Surrogate-model predictions

monoclinic HfO₂, Hf_O-Liᵢ pair by surrogate hybrid DFT (HSE06) (remark: shallow levels aren't counted) => transition level (3−/1−) above E_v 5.63 eV